Predictions of a model fitted to DFT for materials that may not exist (not calculations).

rhombohedral CsIn$_{3}$Cr$_{2}$O$_{14}$H$_{6}$ (No. 166) by ML-HSE06 -> reflectivity below the band gap 0.074